Output of a DFT surrogate for materials that may not exist (not simulated directly).

ZnPm2O4 (P2/m) was studied in ML-r2SCAN, quasi-harmonic to first order, where its mean linear thermal expansion at 300 K by r2SCAN equals 9 10⁻⁶/K.